## orthorhombic Zn2MnN3(132) (Imm2)
ML-RPBE results
DFT (RPBE) adsorption energy for N*: 1.61 eV

## tetragonal Rh2Si(211) (I4/mcm)
ML-DFT-r2SCAN results
E_ads(H) from r2SCAN: -0.64 eV

## monoclinic SrBi4Se7(31-1) (C2/c)
ML-RPBE results
DFT (RPBE) adsorption energy for C*: 4.45 eV

## hexagonal Y2MgC(0001) (P63/mmc)
ML-RPBE results
DFT (RPBE) adsorption energy for O*: -3.18 eV